ML-r2SCAN+U+rVV10 gives Ba8CoTi3Si8O32 in #75 a predicted electronic band gap of 1.75 eV.
ML-r2SCAN+rVV10 predicts that a-SiB0.355C0.161N0.097 (ρ = 2.608 g/cm³) (remark: a learned potential made the glass) has a formation energy per atom (E_form) of 0.19 eV per atom.
ML-r2SCAN+rVV10 gives AsF3 (arsenic trifluoride) in #62 (remark: without LO-TO splitting) a top zone-centre optical mode of 693 cm⁻¹.
ML-RPBE gives the (01-12) surface plane of LaMgNi2Si2 (lanthanum magnesium nickel silicide) in #164 an energy of oxygen adsorption with the revised Perdew–Burke–Ernzerhof (RPBE) functional of -1.56 eV.
ML-r2SCAN with hybrid band edges predicts that amorphous Nd0.5Ga0.5O0.33N0.78 on 4H-SiC (remark: a learned potential made the glass; this method failed a lab check; 4f levels left out) has a conduction band offset (Nd0.5Ga0.5O0.33N0.78 minus 4H-SiC) of -0.61 eV.
ML-GW (G₀W₀@r2SCAN) gives Rb4HgF7 (rubidium mercury fluoride) in #12 a predicted electronic band gap of 3.33 eV.
ML-r2SCAN meta-GGA predicts that Sc3BiSb2 (scandium bismuth antimonide) in #71 has a modulus of rigidity of 40.0 GPa.
ML-r2SCAN meta-GGA gives Ag2BeSiS4 in #82 an effective mass of electrons of 0.277 m0.
ML-r2SCAN meta-GGA predicts that K3Zr7MoI3O25 in #2 has an effective mass of electrons of 5.7 m0.
ML-HSE06 hybrid DFT predicts that C16H14F3NO3 in #2 has a predicted electronic band gap of 3.94 eV.
ML-r2SCAN+rVV10 gives the (001) surface plane of Be2Tm3Se6 (beryllium thulium selenide) in #12 a work function of 3.98 eV.
ML-r2SCAN with HSE06 band edges gives Sb_Si in SiS2 (silicon disulfide) in #122 (under the most favorable growth conditions for the defect) (remark: further charges may be stable) a formation energy (EF = Eg/2) of 1.33 eV.